Estimates, from a fitted model

Columns: ML-estimated bandgap [electronvolts]; ML-estimated melting point T_m [K]; ML-estimated ΔH_f [eV/atom]; ML-estimated heat conductivity [W/(m K)]; ML-estimated Debye temperature [K]
niobium iron manganese antimonide (NbFe0.98Mn0.02Sb) (F-43m, No. 216): 0.48 1830 -0.32 12.3 373
mercury barium sulfide (Hg0.85Ba0.15S): 1.55 1059 -0.57 0.382 166
S5Cr2Hg2: 1.16 1245 -0.60 1.25 209
CsBa2Ga0.96In0.04S4: 3.59 1524 -1.84 0.92 199
magnesium barium bismuth sulfide (Mg0.7Ba2.3Bi4S9): 1.24 1200 -1.05 0.58 208
lutetium neodymium vanadium oxide (Lu0.84Nd0.16VO4) (I4_1/amd, No. 141): 3.69 2025 -3.15 6.9 403
B3Ni2HO7: 4.15 1382 -2.05 6.1 678
La3ZnCuS7: 2.32 1565 -1.85 1.20 289
RbB(SO3)2: 6.25 699 -1.82 2.07 285
GeGd2Zn7P8: 0.87 1491 -0.63 2.48 351
Ag2HgGeSe4: 0.95 986 -0.23 0.433 163
LiSe2: 1.50 749 -0.66 1.65 247
calcium zirconium oxide (Ca2Zr3O8): 5.26 2391 -3.69 3.86 534
barium strontium chloride (Ba0.04Sr0.96Cl2) (P4_2/mnm, No. 136): 7.50 1117 -2.88 1.72 237
HoMn0.65Co0.35O3: 1.46 1885 -2.92 2.14 430
MoS7TeZn2: 2.03 965 -0.54 1.43 229
BaMn2As3.3P0.7O14: 2.37 1253 -1.99 2.20 380
In2BNb3O12: 3.87 1666 -2.61 2.60 472
lanthanum bismuth sulfide (La1.14Bi0.86S3): 1.10 1509 -1.53 0.72 250
neodymium silver bismuth iodide (Nd0.1AgBi1.9I7): 1.68 665 -0.43 0.277 107
Cs2Sn0.99Fe0.01I5.99: 1.28 716 -1.06 0.443 97.3
Fe8I2O11: 1.85 1477 -1.47 5.8 348
sodium holmium selenide (NaHoSe2): 3.11 1730 -1.92 2.72 246
beryllium antimonide (BeSb2): 0.66 1008 -0.04 12.2 304